These calculated values have been blurred a little, so none is exact.

For a system consisting of a defect pair of silicon replacing aluminum and titanium replacing aluminum (Si_Al–Ti_Al) in aluminum nitride (AlN), the approximate r2SCAN trap level Et − Ev (0/−1) is about 4.13 eV.
Going by approximate r2SCAN, the trap level Et − Ev (0/−2) for O on N's site next to interstitial N in wurtzite AlN (P63mc) (remark: O_N–N_i(-2) has rearranged away from the named sites) should be 2.09 eV.
In the case of Al on Si's site next to B on Si's site in HfSiO4 (I41/amd) (remark: the host may rearrange around Al_Si–B_Si(+1); Al_Si–B_Si can rearrange into a lower defect), the trap level Et − Ev (+1/0) from approximate HSE06 is about 0.27 eV.
Turning to a defect pair of beryllium replacing gallium and beryllium replacing gallium (Be_Ga–Be_Ga) in β-gallium(III) oxide (remark: the host may rearrange around Be_Ga–Be_Ga(+1)), the approximate r2SCAN trap level Et − Ev (+1/0) amounts to about 0.3 eV.
Q: What is the approximate HSE06 trap level Et − Ev (+1/0) for magnesium replacing gallium (Mg_Ga) in β-gallium(III) oxide (C2/m, No. 12)? A: 0.0 eV.
For the trap level Et − Ev (+6/+5) for N on O's site next to Nb on Zr's site in monoclinic ZrO2 (P21/c) (remark: N_O–Nb_Zr(+6) may not be converged; N_O–Nb_Zr(+5) may not be converged), the approximate PBE0 value is 1.60 eV.
The approximate PBE0 functional places the trap level Et − Ev (+4/+3) for a defect pair of tin replacing indium and tungsten replacing indium (Sn_In–W_In) in IGZO (InGaZnO4) (P2/m, No. 10, long-range-ordered alloy) (remark: Sn_In–W_In(+4) may not be converged) at about 1.87 eV.
